Estimated by a model fitted to DFT

I4/mcm W2B(101) on Fm-3m PbSe(110) was studied in ML-estimated r2SCAN+rVV10 (remark: this method failed a lab check: work of separation), where its separation work equals 2.04 J m-2.

Within ML-estimated r2SCAN+rVV10, a Ti2GaN(0001) (P6_3/mmc)/As2Te3(201) (C2/m) junction (remark: this method failed a lab check: work of separation) is found to have a separation work of 3.35 J m-2.

an Y3Ge4(001) (Cmcm)/SrSn(111) (Cmcm) junction was studied in ML-estimated r2SCAN+rVV10, where its separation work equals 1.3 J m-2.

a CoSi(100) (P2_13)/HfN(100) (Fm-3m) junction was studied in ML-estimated r2SCAN+rVV10, where its separation work equals 3.06 J m-2.

Within ML-estimated r2SCAN+rVV10, P63/mmc AuSn(0001) on Fm-3m SrO(100) (remark: this method failed a lab check: work of separation) is found to have a separation work of 0.92 J m-2.

a W2C(101) (Pbcn)/CaBr2(100) (Pnnm) junction was studied in ML-estimated r2SCAN+rVV10 (remark: this method failed a lab check: work of separation), where its separation work equals 0.95 J m-2.

Within ML-estimated r2SCAN+rVV10, a film of CuPd(110) on rock salt-structured KBr(110) (remark: this method failed a lab check: a work of adhesion's change between two substrates) is found to have an ideal work of separation (W_sep) of 0.64 J m-2.

Within ML-estimated r2SCAN+rVV10, a Co2AlSi2(11-20) (P-3m1)/RuO2(110) (P4_2/mnm) junction is found to have a separation work of 2.66 J m-2.

Within ML-estimated r2SCAN+rVV10, a Tl(10-11) (P6_3/mmc)/Cr3Si(110) (Pm-3n) junction is found to have a separation work of 2.38 J m-2.

a film of Ta(110) on Pd-ended delafossite-structured PdCoO2(0001) was studied in ML-estimated r2SCAN+rVV10 (remark: this method has passed no lab check, and failed one on pairs that react), where its ideal work of separation (W_sep) equals 6.02 J m-2.

a SmRh(110) (Pm-3m)/YbSi2(10-11) (P6/mmm) junction was studied in ML-estimated r2SCAN+rVV10, where its separation work equals 2.36 J m-2.

Within ML-estimated r2SCAN+rVV10, CuPd(110) on Sn-ended Zr2SnC(0001) (211 MAX structure) (remark: this method has passed no lab check, and failed one on pairs that react) is found to have an ideal work of separation (W_sep) of 3.16 J m-2.

Within ML-estimated r2SCAN+rVV10, a Na(100) (Im-3m)/TbAs(100) (Fm-3m) junction is found to have a separation work of 0.93 J m-2.

Within ML-estimated r2SCAN+rVV10, a Pd3Te2(021) (Cmcm)/Ti(0001) (P6_3/mmc) junction is found to have a separation work of 3.76 J m-2.

a Zn(0001) (P6_3/mmc)/LaRh(010) (Cmcm) junction was studied in ML-estimated r2SCAN+rVV10, where its separation work equals 1.76 J m-2.

a FeB(210) (Pnma)/CrB4(101) (Pnnm) junction was studied in ML-estimated r2SCAN+rVV10, where its separation work equals 3.64 J m-2.